According to ML-DFT (r2SCAN), Sr5Nb3S8O4F (No. 2) has a high-frequency relative permittivity of 5.37.
At the ML-DFT (r2SCAN) level, scandium oxide fluoride (No. 59) shows an ε_∞ (r2SCAN) of 3.17.